Estimated by a model fitted to DFT

At the surrogate HSE06 level, C on Hf's site next to interstitial vanadium (V, which isn't a vacancy) in monoclinic HfO2 (P21/c) (remark: shallow levels aren't counted) shows a (0/−1) acceptor level above the valence band of 3.79 eV.
According to ML-estimated HSE06, an aluminum atom occupying an indium site paired with a boron atom occupying an indium site in zinc-blende InP has a neutral-state association energy of -0.11 eV.
According to ML-predicted HSE06, a La atom at an interstitial site beside an In atom occupying a La site in hexagonal La2O3 (P-3m1) (remark: shallow levels aren't counted) has a +1/0 charge-state transition energy above the VBM of 4.66 eV.
According to ML-HSE06, a complex of Mg in place of one Si atom and Si at a C site in 4H-SiC has a stabilization energy of the pair in Mg_Si(-1) + Si_C(0) → Mg_Si–Si_C(-1) of 0.72 eV.
According to estimated HSE06, substitutional Sn on the Y site and one Si atom in place of a host O atom side by side in cubic Y2O3 (remark: shallow levels aren't counted) has a -1/-3 thermodynamic level (from VBM) of 4.81 eV.
At the ML-HSE06 level, interstitially diffusing As in the +1 charge state in C (diamond-cubic) shows an activation energy for migration of 4.18 eV.
According to surrogate HSE06, interstitial Au carrying total charge +1 in germanium has a hopping barrier for long-range diffusion of 0.17 eV.
According to surrogate HSE06, the N_O substitutional defect paired with a vacancy on the Be sublattice at nearest-neighbour distance in wurtzite BeO has a binding energy associated with N_O(+2) + v_Be(+1) → N_O–v_Be(+3) of 4.54 eV.
At the ML-predicted HSE06 level, a single Ca vacancy and the C_F substitutional defect on neighbouring sites in fluorite CaF2 (remark: shallow levels aren't counted) shows a +3/+1 level relative to the VBM of 3.66 eV.
At the ML-HSE06 level, a complex of the Hf_In substitutional defect and an interstitial C atom at nearest-neighbour separation in c-In2O3 shows a binding energy evaluated at the host's own trapped hole's level of -1.45 eV.
According to estimated HSE06, substitutional Ta on the Al site and one Ta atom in place of a host Al atom side by side in sapphire (Al2O3) has a pair binding energy (Ta_Al(0) + Ta_Al(0) → Ta_Al–Ta_Al(0)) of 1.68 eV.
According to estimated HSE06, W in place of one Zr atom beside a K atom occupying a Zr site in monoclinic ZrO2 (remark: shallow levels aren't counted) has a position of the +1/-1 level above the VBM of 1.34 eV.
At the ML-predicted HSE06 level, interstitial K paired with a single Co interstitial at nearest-neighbour distance in diamond cubic Si (Fd-3m) (remark: shallow levels aren't counted) shows a transition level above valence band (+1/0) of 1.06 eV.
At the surrogate r2SCAN level, vacancy-mediated Te_N (V_N partner) in the +2 charge state in AlN (P63mc) (wurtzite) shows a migration barrier of 4.81 eV.
According to ML-estimated HSE06, the Ti_Mo-Cu_i complex in bulk 2H-MoS2 (remark: shallow levels aren't counted) has a position of the 0/-1 level above the VBM of 0.2 eV.
At the ML-predicted HSE06 level, an empty O lattice site adjacent to the S-on-O substitution in HfSiO4 (I41/amd) (remark: shallow levels aren't counted) shows a +4/+2 level relative to the VBM of 0.82 eV.